Machine-learning estimates, not calculations

{"compound": "cubic yttrium sesquioxide", "space_group": "Ia-3", "system": "pair made of Zn replacing Y and the H interstitial", "method": "surrogate HSE06", "complex binding energy ((Zn_Y–H_i)[2−] from Zn_Y[1−] + H_i[1−], positive = bound) [eV]": -0.03}
{"compound": "beta-Ga2O3", "space_group": "C2/m", "system": "vacancy of O next to interstitial Be", "method": "surrogate HSE06", "complex binding energy ((V_O–Be_i)[0] from V_O[0] + Be_i[0], positive = bound) [eV]": 0.51}
{"compound": "wurtzite aluminium nitride", "space_group": "P63mc", "system": "pair made of C replacing N and Si replacing N", "method": "ML-predicted HSE06", "complex binding energy ((C_N–Si_N)[3+] from C_N[0] + Si_N[3+], positive = bound) [eV]": 2.54}
{"compound": "monoclinic hafnium(IV) oxide", "system": "pair made of W replacing Hf and the Be interstitial", "method": "estimated HSE06", "complex binding energy ((W_Hf–Be_i)[0] from W_Hf[0] + Be_i[0], positive = bound) [eV]": 0.47}
{"compound": "α-quartz silicon(IV) oxide", "system": "pair made of Zn replacing Si and a vacancy on the Si sublattice", "method": "estimated HSE06", "complex binding energy ((Zn_Si–V_Si)[2−] from Zn_Si[2−] + V_Si[0], positive = bound) [eV]": 1.55}
{"compound": "hexagonal lanthanum sesquioxide", "space_group": "P-3m1", "system": "pair made of Lu replacing La and the Mn interstitial", "method": "ML-estimated HSE06", "remark": "shallow levels aren't counted", "trap level Et − Ev (2+/3+) [eV]": 2.19}
{"compound": "4H-carborundum", "system": "pair made of O replacing C and the Fe interstitial", "method": "ML-predicted HSE06", "complex binding energy (neutral pair from neutral constituents, positive = bound) [eV]": 1.35}
{"compound": "zinc-blende gallium monophosphide", "space_group": "F-43m", "system": "diffusion of Ga-site Be via Ga vacancies, 4- charge state", "method": "surrogate r²SCAN", "migration barrier [eV]": 2.08}
{"compound": "cubic diindium trioxide", "system": "pair made of Hf replacing In and Si replacing O", "method": "surrogate HSE06", "complex binding energy ((Hf_In–Si_O)[0] from Hf_In[1+] + Si_O[1−], positive = bound) [eV]": 0.34}
{"compound": "sinoite (disilicon dinitride oxide)", "system": "pair made of W replacing Si and a vacancy on the N sublattice", "method": "surrogate HSE06", "complex binding energy ((W_Si–V_N)[3+] from W_Si[2+] + V_N[1+], positive = bound) [eV]": -0.64}
{"compound": "wurtzite gallium mononitride", "space_group": "P63mc", "system": "pair made of In replacing Ga and Ti replacing Ga", "method": "surrogate HSE06", "complex binding energy (Fermi energy at the conduction band edge, positive = bound) [eV]": 0.05}
{"compound": "monoclinic hafnium zirconate (HfZrO4)", "space_group": "Pc", "system": "pair made of Be replacing Zr and Y replacing Hf, an ordered alloy", "method": "estimated HSE06", "remark": "shallow levels aren't counted", "acceptor ionization energy (1−/0) [eV]": 1.05}